Learned estimates of DFT results for possibly hypothetical materials:

SnGeSe4 [P-42c]; ML-r2SCAN+rVV10; universal anisotropy index: 2.54
Y2FeCu4Ge3 [P-4m2]; ML-r2SCAN meta-GGA; universal anisotropy index: 0.259
Sn3Ga2 [P4/mmm]; ML-r2SCAN meta-GGA; universal anisotropy index: 3.5
Sr2PdIrAg6 [R-3m]; ML-r2SCAN meta-GGA; universal anisotropy index: 1.17
CuNi3W36 [I-4]; ML-r2SCAN meta-GGA; universal anisotropy index: 0.073
CdBiAs [R3m]; ML-r2SCAN+rVV10; universal anisotropy index: 2.02
Cu13CrGe3F16 [P-43n]; ML-r2SCAN meta-GGA; universal anisotropy index: 1.86
SrNb2As2 [I4/mmm]; ML-r2SCAN meta-GGA; universal anisotropy index: 1.39